Surrogate-model predictions

cubic GaP, first-neighbour pair formed by one Cr atom in an interstitial position and an extra Fe atom between lattice sites | ML-HSE06 (remark: shallow levels aren't counted) | ε(+1/0) − E_V 1.33 eV
α-CaF₂, complex of a F antisite on the Ca site and a vanadium interstitial | ML-predicted HSE06 (remark: shallow levels aren't counted) | trap level Et − Ev (4-/3-) 8.37 eV
wurtzite AlN (P63mc), K_Al substitution paired with magnesium substituting for aluminum | ML-predicted HSE06 (remark: shallow levels aren't counted) | ε(-2/-3) referenced to the valence band edge 2.75 eV
anatase TiO2, Nb on Ti's site next to interstitial C | ML-estimated HSE06 (remark: shallow levels aren't counted) | +3/+2 charge-state transition energy above the VBM 3.26 eV
4H-SiC (P63mc), P_C-Co_i complex | estimated HSE06 (remark: shallow levels aren't counted) | +1/0 level relative to the VBM 2.48 eV
α-quartz SiO2, P in place of one Si atom next to an extra, interstitial H atom | ML-estimated HSE06 (remark: shallow levels aren't counted) | thermodynamic charge transition level (0/-2) from the valence band 7.21 eV
rutile SnO2, nearest-neighbor pair of a Be_i interstitial and Na at a Sn site | ML-predicted HSE06 (remark: shallow levels aren't counted) | ε(+1/0) above the valence band maximum 0.33 eV
sinoite (Si2N2O), Cl_N-Ti_Si pair | ML-predicted HSE06 (remark: shallow levels aren't counted) | +2/+1 level, VBM-referenced 2.72 eV
bixbyite Sc2O3, H_i defect next to an interstitial Ni atom | estimated HSE06 (remark: shallow levels aren't counted) | thermodynamic +2/+1 level above the valence band 3 eV
α-Al2O3, one Li atom in an interstitial position and the La_Al substitutional defect side by side | ML-HSE06 (remark: shallow levels aren't counted) | transition level above valence band (+3/+2) 0.08 eV
rhombohedral LaAlO3 (R-3c), Sn on La's site next to interstitial vanadium (V, which isn't a vacancy) | estimated HSE06 (remark: shallow levels aren't counted) | ε(+2/+3) − E_v 2.93 eV
In0.5Ga0.5As, with In and Ga in alternate (001) planes (the real alloy is mostly random), Al_Ga-V_Ga complex | ML-predicted HSE06 (remark: shallow levels aren't counted) | -1/-2 level relative to the VBM 0.31 eV
HfO2 (Pca21), substitutional P on the Hf site immediately neighbouring a single O vacancy | ML-predicted HSE06 (remark: shallow levels aren't counted) | +3/+1 ionization level above the VBM 3.66 eV
diamond cubic Si (Fd-3m), complex of an In_Si substitution and titanium in place of one silicon atom | ML-HSE06 (remark: shallow levels aren't counted) | ε(+1/0) referenced to the valence band edge 0.1 eV
ceria (CeO2), Li on Ce's site next to Ta on Ce's site | ML-HSE06 (remark: shallow levels aren't counted) | transition level above valence band (+1/0) 0.91 eV
InGaZnO4 (P2/m), Be interstitial adjacent to the Sb-on-In substitution, an ordered alloy | ML-HSE06 (remark: shallow levels aren't counted) | (+4/+2) level measured from the valence band maximum 2.66 eV
cuprite Cu2O, one Fe atom in place of a host Cu atom directly beside I at a site normally held by O | ML-predicted HSE06 (remark: shallow levels aren't counted) | +2/+1 charge-state transition energy above the VBM 0.42 eV
monoclinic ZrO2 (P21/c), W-on-Zr substitution and the N-on-O substitution on neighbouring sites | ML-predicted HSE06 (remark: shallow levels aren't counted) | position of the +6/+4 level above the VBM 1.09 eV
hexagonal La2O3, I_O substitutional defect as a nearest neighbour of the O_i defect | surrogate HSE06 (remark: shallow levels aren't counted) | thermodynamic charge transition level (+5/+3) from the valence band 0.48 eV
zinc-blende InP (F-43m), nearest-neighbour pair of one Na atom in an interstitial position and the F-on-P substitution | ML-HSE06 (remark: shallow levels aren't counted) | +3/+1 ionization level above the VBM 0.49 eV
beta-Si3N4, C_N-Nb_Si complex | ML-predicted HSE06 (remark: shallow levels aren't counted) | ε(+1/0) − E_V 0.72 eV
wurtzite GaN, gallium vacancy beside a K_Ga substitution | estimated HSE06 (remark: shallow levels aren't counted) | E(-1/-2) − E_VBM 2.12 eV
B4 ZnO, Mn interstitial beside a F atom occupying an O site | estimated HSE06 (remark: shallow levels aren't counted) | ε(+3/+2) referenced to the valence band edge 1.06 eV
bixbyite In2O3, complex of Ca in place of one In atom and a C atom at an interstitial site | ML-HSE06 (remark: shallow levels aren't counted) | position of the +3/+1 level above the VBM 2.36 eV
zinc-blende GaAs (F-43m), complex of a selenium atom occupying an arsenic site and an extra, interstitial potassium atom | ML-HSE06 (remark: shallow levels aren't counted) | ε(+2/0) above the valence band maximum 1.21 eV
zircon-type HfSiO4, Cu on Si's site next to interstitial Hf | ML-predicted HSE06 (remark: shallow levels aren't counted) | transition level above valence band (+2/+1) 3.04 eV
diamond (C), 1NN complex of Be occupying one C site with a single Be interstitial | ML-estimated HSE06 (remark: shallow levels aren't counted) | transition level above valence band (0/-1) 2.25 eV
Hf0.5Zr0.5O2 in hafnia's polar orthorhombic form, with Hf and Zr in alternate (001) planes, W on Hf's site next to Zn on Hf's site | ML-predicted HSE06 (remark: shallow levels aren't counted) | energy of the -2/-3 transition above the valence band top 4.98 eV
bulk hexagonal BN, Li_i defect paired with the P_B substitutional defect at nearest-neighbour distance | ML-HSE06 (remark: shallow levels aren't counted) | transition level above valence band (+3/+1) 1.58 eV
2H-MoS2 (P63/mmc), complex of Zn in place of one Mo atom and a S vacancy | ML-HSE06 (remark: shallow levels aren't counted) | location of ε(-1/-2) above the valence band edge 0.96 eV
zinc-blende CdTe, single Cd vacancy with interstitial C as its nearest neighbour | ML-predicted HSE06 (remark: shallow levels aren't counted) | +2/0 thermodynamic level (from VBM) 0.24 eV
MgO (Fm-3m), calcium at a magnesium site paired with nitrogen substituting for oxygen | ML-predicted HSE06 (remark: shallow levels aren't counted) | E(+1/0) − E_VBM 1.11 eV